Estimated by a model fitted to DFT

## InGaZnO4 (#10), substitutional Fe impurity at the Ga site complexed with a substitutional Be impurity at the Ga site (Fe_Ga–Be_Ga), an ordered alloy
ML-estimated HSE06 hybrid DFT results
remark: shallow levels aren't counted
charge-state transition level (+/0) referenced to the VBM: 0.38 eV

## h-BN, substitutional K impurity at the B site complexed with a substitutional Cl impurity at the N site (K_B–Cl_N)
ML-estimated HSE06 hybrid DFT results
remark: shallow levels aren't counted
charge-state transition level (0/−) referenced to the VBM: 4.22 eV

## ordered Hf0.5Zr0.5O2 (#7), substitutional Ta impurity at the Hf site complexed with a substitutional Sb impurity at the Zr site (Ta_Hf–Sb_Zr), an ordered alloy
surrogate HSE06 hybrid DFT results
remark: shallow levels aren't counted
charge-state transition level (0/−) referenced to the VBM: 4.75 eV

## Si, N interstitial complexed with a Fe interstitial (N_i–Fe_i)
estimated HSE06 hybrid DFT results
remark: shallow levels aren't counted
charge-state transition level (+/0) referenced to the VBM: 0.55 eV

## wurtzite GaN (P63mc), Mn on Ga's site next to Zn on Ga's site
surrogate HSE06 hybrid DFT results
remark: shallow levels aren't counted
charge-state transition level (−/2−) referenced to the VBM: 2.28 eV

## AlN, substitutional Sc impurity at the Al site complexed with a substitutional Mg impurity at the Al site (Sc_Al–Mg_Al)
ML-predicted HSE06 hybrid DFT results
remark: shallow levels aren't counted
charge-state transition level (0/−) referenced to the VBM: 0.72 eV

## 3C-SiC (F-43m), S on C's site next to interstitial Be
estimated HSE06 hybrid DFT results
remark: shallow levels aren't counted
charge-state transition level (4+/2+) referenced to the VBM: 1.01 eV

## corundum (Al2O3), O self-interstitial complexed with a substitutional Ca impurity at the Al site (O_i–Ca_Al)
surrogate HSE06 hybrid DFT results
remark: shallow levels aren't counted
charge-state transition level (2+/+) referenced to the VBM: 0.36 eV

## ferroelectric orthorhombic HfO2, vanadium interstitial complexed with a H interstitial
estimated HSE06 hybrid DFT results
remark: shallow levels aren't counted
charge-state transition level (0/−) referenced to the VBM: 4.47 eV

## low quartz (SiO2), substitutional Sn impurity at the Si site complexed with a substitutional Se impurity at the O site (Sn_Si–Se_O)
surrogate HSE06 hybrid DFT results
remark: shallow levels aren't counted
charge-state transition level (0/−) referenced to the VBM: 6.01 eV

## monoclinic ZrO2 (P21/c), interstitial Cl next to interstitial N
estimated HSE06 hybrid DFT results
remark: shallow levels aren't counted
charge-state transition level (−/2−) referenced to the VBM: 3.65 eV

## β-Si3N4, H interstitial complexed with a substitutional As impurity at the N site (H_i–As_N)
ML-predicted HSE06 hybrid DFT results
remark: shallow levels aren't counted
charge-state transition level (+/−) referenced to the VBM: 3.27 eV

## ZnTe (F-43m), Ni on Zn's site next to Re on Zn's site
ML-estimated HSE06 hybrid DFT results
remark: shallow levels aren't counted
charge-state transition level (0/−) referenced to the VBM: 1.26 eV

## cubic Sc2O3, substitutional In impurity at the Sc site complexed with a substitutional Ga impurity at the Sc site (In_Sc–Ga_Sc)
estimated HSE06 hybrid DFT results
remark: shallow levels aren't counted
charge-state transition level (+/0) referenced to the VBM: 0.46 eV

## InP, substitutional Fe impurity at the In site complexed with a substitutional Ba impurity at the In site (Fe_In–Ba_In)
surrogate HSE06 hybrid DFT results
remark: shallow levels aren't counted
charge-state transition level (+/0) referenced to the VBM: 0.17 eV

## hexagonal La2O3 (#164), Cu interstitial complexed with a substitutional Ge impurity at the La site (Cu_i–Ge_La)
ML-HSE06 hybrid DFT results
remark: shallow levels aren't counted
charge-state transition level (2−/3−) referenced to the VBM: 4.91 eV